* a-SiO2/(Ho,Y)Ox/a-HfO2 (Ho:Y = 50:50 in the interlayer): ML-DFT-r2SCAN (remark: a learned potential made the glass; this method failed a lab check; the HfO2 is largely crystalline) change in threshold voltage -0.37 V
* Cu14RuPt2Au6 (C2/m): ML-DFT-r2SCAN modulus of elasticity in shear 48 GPa
* Ra2UO3N (Immm): ML-DFT-r2SCAN mean κ_lat at room temperature with no phonon–isotope scattering (r2SCAN phonon BTE) 3.2 W/(m·K)
* Ti9W4B (P4bm), (100) surface: ML-RPBE Ead of C using RPBE 0.1 eV
* LaH2 on AlGaN2(000-1): ML-r2SCAN with HSE06 band edges (remark: this method failed a lab check) electron barrier height 2.0 eV
* Zn6Cr4Co25B12Te8 (Fmmm): ML-DFT-r2SCAN ħω_p 1.9 eV
* NiAlCr4S8 (C2/c): ML-DFT-HSE06 estimated VBM–CBM gap 1.7 eV
* GaN(10-10) covered by Yb3Si5: ML-r2SCAN with HSE06 band edges (remark: this method failed a lab check) electron barrier height 0.8 eV
* CdGaSbSe (R3m), O on Sb's site, in the growth that favours it most: ML-r2SCAN+rVV10 with HSE06 band edges (remark: further charges may be stable) formation energy with the Fermi level at midgap 2.4 eV
* PrB12(110) surface (Fm-3m): ML-DFT-r2SCAN work function Φ 3.6 eV
* Y2BeB2O7 (P-421m), (201) surface: ML-DFT-r2SCAN E_surf 1.2 J m-2
* β-Ga2O3(100) covered by ScRe2: ML-r2SCAN with HSE06 band edges (remark: this method failed a lab check) electron barrier height 0.2 eV
* non-crystalline Ge62Se38: ML-r2SCAN+D3 (remark: a learned potential made the glass) estimated band gap excluding tail states 1.3 eV
* Pt(111)/1L PdSe2 contact: ML-r2SCAN+rVV10 with HSE06 band edges (remark: this method failed a lab check) electron barrier height 1.0 eV
* Zr3Sb(110) surface (P42/n): ML-DFT-r2SCAN work function Φ 3.4 eV
* CsAgZn2Si2O6(OH)2 (P1): ML-r2SCAN+D4 estimated VBM–CBM gap 2.7 eV
* Sc (P6/mmm), dilute limit of Pd doping: ML-DFT-r2SCAN solution energy relative to the elemental solute -1.3 eV
* amorphous La49Zr44Ta7 oxide: ML-r2SCAN with HSE06's shift (remark: a learned potential made the glass; this method failed a lab check) estimated Tauc band gap 5.1 eV
* LiCa3SbO6 (R-3c): ML-DFT-r2SCAN total (electronic + ionic) dielectric constant 15
* Y2AlGeSi (Imm2): ML-DFT-r2SCAN modulus of elasticity in shear 58 GPa
* BN(110) (zinc blende type)/CoAl(110) interface: ML-r2SCAN+rVV10 with HSE06 band edges electron barrier height 3.1 eV
* Ti10SnBiTe10Se10 (P4/m): ML-DFT-r2SCAN ΔEf -1.0 eV per atom
* Sc2GaBi(110) surface (Cmcm): ML-DFT-r2SCAN E_surf 0.8 J m-2
* amorphous Ga57Ge29Zr14 oxide: ML-r2SCAN with HSE06's shift (remark: a learned potential made the glass; this method failed a lab check) estimated Tauc band gap 4.1 eV